Machine-learning estimates, not calculations

Within ML-r2SCAN+rVV10, an Os(0001)/NbPd3(001) stack is found to have an interfacial work of separation of 5.59 J/m^2.

Within ML-r2SCAN+rVV10, a CaTe(100)/monoclinic BiVO4(010) stack is found to have an interfacial work of separation of 0.64 J/m^2.

Within ML-r2SCAN+rVV10, a HfMo2(100)/Au(111) stack is found to have an interfacial work of separation of 3.92 J/m^2.

Ir(111) on VN(110) (rock salt structure) was studied in ML-r2SCAN+rVV10 (remark: this method has passed no lab check, and failed one on pairs that react), where its interfacial work of separation equals 3.65 J/m^2.

Within ML-r2SCAN+rVV10, a CaMg2Bi2(0001)/InP(111)A stack is found to have an interfacial work of separation of 1.02 J/m^2.

Within ML-r2SCAN+rVV10, a LaSn3(100)/Ir4Si5(100) stack is found to have an interfacial work of separation of 2.07 J/m^2.

P63/mmc V2AlC(0001) on P-3m1 MgBe2N2(10-11) was studied in ML-r2SCAN+rVV10 (remark: this method failed a lab check: work of separation), where its interfacial work of separation equals 1.7 J/m^2.

Within ML-r2SCAN+rVV10, an YIr2(110)/Zn(0001) stack is found to have an interfacial work of separation of 3.31 J/m^2.

Within ML-r2SCAN+rVV10, a Nb5Se4(110)/RbBr(110) stack (remark: this method failed a lab check: work of separation) is found to have an interfacial work of separation of 0.33 J/m^2.

Within ML-r2SCAN+rVV10, a MgPd(111)/CuGaS2(110) stack (remark: this method failed a lab check: work of separation) is found to have an interfacial work of separation of 1.57 J/m^2.

an Yb(111)/Cu2CdSnS4(001) stack was studied in ML-r2SCAN+rVV10 (remark: this method failed a lab check: work of separation), where its interfacial work of separation equals 2.11 J/m^2.

a Bi2Se3(0001)/BaMg2Sb2(0001) stack was studied in ML-r2SCAN+rVV10, where its interfacial work of separation equals 0.41 J/m^2.

Pd(111) on Ta-ended Ta2B(001) (CuAl2 structure) was studied in ML-r2SCAN+rVV10 (remark: this method has passed no lab check, and failed one on pairs that react), where its interfacial work of separation equals 5.44 J/m^2.

Within ML-r2SCAN+rVV10, a SrNbO3(100)/Ti2AlC(0001) stack is found to have an interfacial work of separation of 2.88 J/m^2.

a Gd2BiO2(103)/Tc(10-10) stack was studied in ML-r2SCAN+rVV10, where its interfacial work of separation equals 2.54 J/m^2.

a TaAs2(10-1)/trigonal La2O3(0001) stack was studied in ML-r2SCAN+rVV10 (remark: this method failed a lab check: work of separation), where its interfacial work of separation equals 0.61 J/m^2.

a Cr3Si(111)/DyH2(111) stack was studied in ML-r2SCAN+rVV10, where its interfacial work of separation equals 3.07 J/m^2.

a CoSi(100)/ZrRu(100) stack was studied in ML-r2SCAN+rVV10, where its interfacial work of separation equals 4.03 J/m^2.

Within ML-r2SCAN+rVV10, a TbMg(100)/YP(100) stack is found to have an interfacial work of separation of 1.76 J/m^2.

Within ML-r2SCAN+rVV10, a VIr3(110)/CaBr2(110) stack (remark: this method failed a lab check: work of separation) is found to have an interfacial work of separation of 0.69 J/m^2.

Within ML-r2SCAN+rVV10, a Co2AlSi2(0001)/YCuS2(100) stack (remark: this method failed a lab check: work of separation) is found to have an interfacial work of separation of 0.8 J/m^2.

Pm-3m LaPd3(111) on Fm-3m LiI(110) was studied in ML-r2SCAN+rVV10 (remark: this method failed a lab check: work of separation), where its interfacial work of separation equals 0.76 J/m^2.

Within ML-r2SCAN+rVV10, a BeTe(110)/InSe(0001) [P63/mmc] stack is found to have an interfacial work of separation of 0.17 J/m^2.

Within ML-r2SCAN+rVV10, a Zr5Ge3(10-10)/MgPd(110) stack is found to have an interfacial work of separation of 3.01 J/m^2.

Within ML-r2SCAN+rVV10, a SrPd2(111)/ThN(100) stack is found to have an interfacial work of separation of 1.57 J/m^2.

Within ML-r2SCAN+rVV10, P-62m Pt2Ge(10-11) on Pm-3n V3Ge(110) is found to have an interfacial work of separation of 5.29 J/m^2.

Within ML-r2SCAN+rVV10, a Nb2C(100)/Mg2SiO4(100) stack (remark: this method failed a lab check: work of separation) is found to have an interfacial work of separation of 2.48 J/m^2.

Within ML-r2SCAN+rVV10, Fe(110)/Pd2Si(11−21) (Fe2P structure) (remark: this method has passed no lab check, and failed one on pairs that react) is found to have an interfacial work of separation of 3.89 J/m^2.

Within ML-r2SCAN+rVV10, a BaNbO3(110)/Ag3Sn(100) stack is found to have an interfacial work of separation of 0.96 J/m^2.

Within ML-r2SCAN+rVV10, a GaSb(110)/ScPdSb(110) stack is found to have an interfacial work of separation of 1.88 J/m^2.

Within ML-r2SCAN+rVV10, an α-W(110)/Zr3Te(110) stack is found to have an interfacial work of separation of 4.59 J/m^2.

a Ta3Al2C(100)/Pb3O4(100) stack was studied in ML-r2SCAN+rVV10 (remark: this method failed a lab check: work of separation), where its interfacial work of separation equals 3.87 J/m^2.